# Predictions of a model fitted to DFT for possibly hypothetical materials

* Mo4SeS3O24 (space group P4/m, #83), interstitial O, at the allowed chemical potentials that minimize its formation energy: ML-r²SCAN with HSE06 band edges (remark: further charges may be stable) defect formation energy of the 0 charge state for EF at the valence band edge 2.1 eV
* ScVO2(SeO3)2 (space group P21/c, #14), H at an interstitial site, at the allowed chemical potentials that minimize its formation energy: ML-r²SCAN with HSE06 band edges (remark: further charges may be stable) defect formation energy of the 0 charge state for EF at the valence band edge 0.7 eV
* ordered Ca0.25Sr0.75Se (space group P-43m, #215), antisite Sr on the Ca sublattice, at the allowed chemical potentials that minimize its formation energy: ML-r²SCAN with HSE06 band edges (remark: further charges may be stable) defect formation energy of the 0 charge state for EF at the valence band edge 0.0 eV
* BiInTeS2 (space group P21/m, #11), Sn at the In position, at the allowed chemical potentials that minimize its formation energy: ML-r²SCAN+rVV10 with HSE06 band edges (remark: further charges may be stable) defect formation energy of the 0 charge state for EF at the valence band edge 0.5 eV
* ordered Cd0.5Zn0.5Se (space group I-42d, #122), Mg at the Cd position, at the allowed chemical potentials that minimize its formation energy: ML-r²SCAN+rVV10 with HSE06 band edges (remark: further charges may be stable) defect formation energy of the 0 charge state for EF at the valence band edge 0.1 eV
* K2Ba2Cd5Te8 (space group P-1, #2), Cd monovacancy, at the allowed chemical potentials that minimize its formation energy: ML-r²SCAN+rVV10 with HSE06 band edges (remark: further charges may be stable) defect formation energy of the 0 charge state for EF at the valence band edge 1.3 eV
* ordered Cd0.25Zn0.75S (space group P-43m, #215), interstitial Zn, at the allowed chemical potentials that minimize its formation energy: ML-r²SCAN+rVV10 with HSE06 band edges (remark: further charges may be stable) defect formation energy of the 0 charge state for EF at the valence band edge 3.5 eV
* Y3In2P3S15 (space group P-1, #2), Zr at the Y position, at the allowed chemical potentials that minimize its formation energy: ML-r²SCAN+rVV10 with HSE06 band edges (remark: further charges may be stable) defect formation energy of the 0 charge state for EF at the valence band edge 1.3 eV